Properties predicted by machine learning for known or invented materials (not calculations):

| Formula | Space group | Method | Result |
|---|---|---|---|
| V3Mo4N8 | Cmmm | ML-r2SCAN | energy of formation -0.8 eV per atom |
| C5H5At2CuNO | P21/c | ML-r²SCAN+rVV10 | mean electron mass 6 electron masses |
| (0001)-oriented YSe surface | R3m | ML-r²SCAN+D4 | surface energy 1.1 J/m² |
| Zr2Si3As | Cmcm | ML-r2SCAN | predicted band gap 0.0 eV |